rubidium iodate (RbIO₃) (R3m, no. 160) / ML-r²SCAN / effective mass of electrons in the (001) plane: 0.54 mₑ
CuNi₄O₅ (C2/m, no. 12) / ML-r²SCAN+U+rVV10 / min(E_non-FM) − E_FM: -105 meV per magnetic atom
orthorhombic bismuth orthotantalate, phosphorus interstitial defect (Pᵢ) / ML-r²SCAN, against HSE06's band edges / deepest defect transition level, from the nearer of the VBM and CBM: 1.80 eV
BaPdTe (I41md) / ML-r²SCAN / estimated minimum direct band gap: 0.66 eV
BeSiAs₂ (P4̄m2, no. 115) / ML-r²SCAN+rVV10 and r²SCAN / largest longitudinal open-circuit electric field per unit uniaxial stress: 15 mV m/N
lanthanum(III) fluoride (LaF₃) (P3̄c1, no. 165), (0001) face, from the bulk band edges / ML-HSE06 / electron affinity (EA): 0.90 eV
BaP4Zn2 (I4/mmm) / ML-r²SCAN / Re(ε) at 633 nm: 6.7
HfZr₂Ag (Pmma, no. 51) / ML-r²SCAN / volume-normalised absorption cross-section of a small spherical particle in water over 400–700 nm: 14.0 μm²/μm³